Surrogate-model predictions for materials that may not exist.

formula & functional & remark & Schottky barrier Φ_n [eV] \\
\hline
cubic TiN(100)/ferroelectric orthorhombic HfO2(100) & ML-r2SCAN+rVV10 with HSE06 band edges & this method failed a lab check & 1.50 \\